Learned estimates of DFT results (not calculations).

## Fr15Hg5Mo7Cl53 in P3
ML-r2SCAN+rVV10 results
log moment slope with log volume: 0.0

## CFe4Tm in P6/mmm, no. 191
ML-r²SCAN results
remark: 4f moments left out
log moment slope with log volume: 0.9

## Ba3HfMn2O9 in P-3m1, no. 164
ML-r2SCAN+U results
log moment slope with log volume: 0.6